Estimates from a network trained on simulations for real and hypothetical materials (not calculations):

* amorphous Hf77Ta23 oxide: ML-r2SCAN with HSE06's shift (remark: a learned potential made the glass; this method failed a lab check) estimated E_Tauc 4.98 eV
* amorphous SiO₂–Cd₃Mo interface: ML-r²SCAN (remark: a learned potential made the glass) work of adhesion W_ad for rigid separation 0.13 J m-2
* a-Si₂₆As₁₈Se₅₆: ML-HSE (remark: a learned potential made the glass) estimated bandgap without tail states 2.66 eV
* a-(TiO₂)₀.₈(Ga₂O₃)₀.₁₄₃(GeO₂)₀.₀₅₇: ML-r2SCAN with HSE06's shift (remark: a learned potential made the glass; this method failed a lab check) estimated E_Tauc 4.12 eV
* In₀.₅Al₀.₀₆₂₅Ga₀.₄₃₇₅As/Hg₀.₂₅Zn₀.₃₇₅Mg₀.₃₇₅S₀.₀₆₂₅Se₀.₉₃₇₅ heterostructure on GaAs(110): ML-HSE06 + spin-orbit coupling (remark: this method failed a lab check) valence band offset (first layer relative to the second layer) 1.00 eV
* Cu₂In₂SeS₃ (space group C2, #5), interstitial boron atom: an ML model of the study of a defect (r2SCAN, against HSE06's band edges) (remark: further charges may be stable) defect formation energy E_f (E_F at midgap, most favorable chemical potentials) 3.13 eV
* InNaTlF₆ (space group P1, #1): ML-HSE optical dielectric constant 2.46
* Sr₃LuRhO₆ (space group R-3c, #167), (11-20) facet: ML-r²SCAN surface energy per unit area 1.11 J m-2
* Hf₁₆In₃Si₂₁Pt₂₈ (space group Im-3m, #229): ML-r²SCAN rigidity modulus 78 GPa
* Re(0001) on Mg-ended KMgF3(001) (cubic perovskite structure): ML-r2SCAN+rVV10 (remark: this method failed a lab check) W_sep 0.55 J m-2
* InAlP₂(110) covered by Zr₂Ni: ML-r2SCAN with HSE06 band edges (remark: this method failed a lab check) n-SBH 0.93 eV
* CdZn₇Te₈O₃₂ (space group C2, #5), (110) facet: ML-r²SCAN surface energy per unit area 0.84 J m-2
* V₃Bi₄PdAu₃ (space group P2/m, #10): ML-r²SCAN (remark: without LO-TO splitting) ω_max(Γ) 217 1/cm
* RbGaGe (space group P4/nmm, #129): ML-r²SCAN average linear thermal expansivity at T = 300 K 23.4 10⁻⁶/K
* amorphous As64La36 oxynitride with 37% N: an ML model of a learned potential density 5.09 g/cc
* Hf₃Zr₃ZnSb₂ (space group C2/m, #12): ML-r²SCAN formation energy from the elements -0.53 eV/atom